In place of calculations or measurements, all entries below give a machine-learned model's estimate of what the named method would yield. Some random noise has been added.

For the Pd interstitial at the interface of Si(001) with an overlayer of amorphous In0.9P0.1O1.6 (remark: an idealized interface; a learned potential made the glass), we find the ML-estimated r2SCAN segregation energy (energy change on moving the dopant from inside the semiconductor to its most stable interface site) to be -0.66 eV.
With ML-estimated HSE06, the pair binding energy for a defect pair in silicon with the Zn_Si substitutional defect next to Bi on a host lattice site (remark: all defects neutral) is 2.0 eV.
This section concerns the 1NN complex of vanadium occupying one Si site with the Ga_Ge substitutional defect in SiGe (F-43m), whose binding energy (neutral pair relative to its separate neutral parts, positive if bound) in ML-estimated HSE06 is 1.0 eV.
For a vacant site bordered by one Ga and three P in substitutional positions in Ge, the vacancy-dopant cluster binding energy (amount by which the neutral cluster lies below all its isolated neutral parts) at the ML-estimated HSE06 level of theory is 4.87 eV.
For reference, the ML-estimated HSE06 neutral-state binding energy for the first-neighbour pair formed by one Sr atom in place of a host Si atom and substitutional P in Si (Fd-3m) is 2.22 eV.
Q: What is the ML-estimated r2SCAN dopant segregation energy for the amorphous Al2Hf2O7/Si(001) interface with an extra S atom between lattice sites (remark: an idealized interface; a learned potential made the glass)? A: about -2.5 eV.
Within the ML-estimated r2SCAN approximation, the interfacial dopant segregation energy for a single H interstitial at the buried interface of amorphous Al0.6Si0.4O1.7-covered Si(001) (remark: an idealized interface; a learned potential made the glass) takes the value -0.62 eV.
The predicted work of separation after relaxation for Pt(111) in contact with IrO2(110) (rutile structure) across an interface containing 8.8e14 atoms/cm² of H (remark: this method has passed no lab check, and failed one on pairs that react), using ML-estimated r2SCAN+rVV10, is 0.98 J/m².
For Ta(110)/ZrO2-ended BaZrO3(001) (cubic perovskite structure) with 5.7 atoms/nm² of F between film and substrate (remark: not checked against measurements), ML-estimated r2SCAN gives the relaxed separation work as 1.1 J/m².
Density functional theory with ML-estimated HSE06 puts the pairwise binding energy for the nearest-neighbour pair of Bi substituting for S and P occupying one S site in zinc-blende ZnS (remark: all defects neutral) at about 0.9 eV.
Q: What is the ML-estimated HSE06 stepwise interstitial binding energy for the Ti_i defect trapped by a vacancy with two Ga on neighbouring lattice sites in Ge (remark: all defects neutral)? A: about 2.6 eV.
With ML-estimated HSE06, the interstitial-to-cluster binding energy for germanium containing the Co interstitial attached to a vacant site bordered by three Si in substitutional positions (remark: all defects neutral) is 4.10 eV.
We consider Ti(0001) in contact with rock salt-type HfC(001) across an interface containing H impurities at 2.8e14 cm⁻² (remark: this method has passed no lab check, and failed one on pairs that react), for which the ML-estimated r2SCAN+rVV10 relaxed interfacial work of separation is 3.2 J/m².
With exchange and correlation described by ML-estimated HSE06, the defect-pair binding energy for the nearest-neighbour pair of Co on a host lattice site and substitutional Ca on the C site in diamond (remark: all defects neutral) is 1.2 eV.
What does ML-estimated r2SCAN give for the relaxed interfacial work of separation of baddeleyite-type ZrO2(-111) coated with Cu(001), with 1/4 ML of H at the boundary (remark: not checked against measurements)? 0.8 J/m2.
Here the separation energy per unit area (after relaxation, impurity kept on the side that minimizes the energy) for an overlayer of Li(110) on N-ended Ta2N(-12-11) (ε-Fe2N structure) with S at 0.17 monolayer coverage at the buried interface (remark: this method has passed no lab check, and failed one on pairs that react) is given by ML-estimated r2SCAN+rVV10 as about 2.1 J/m2.
The segregation energy (energy change on moving the dopant from inside the semiconductor to its most stable interface site) that ML-estimated r2SCAN assigns to interstitial Ru at an interface site in the TaGe2/Ge(111) stack (remark: an idealized interface) is about -3.3 eV.
